Q: What does ML-r²SCAN+rVV10 give for BeZnAs4 (space group F222)?
A: The bulk modulus is 66 GPa.

Q: What does ML-r²SCAN+U give for Zr/V site exchange in ZrVO4 (space group C2/m) (charge: 0)?
A: The energy to exchange two nearby atoms is 0.70 eV.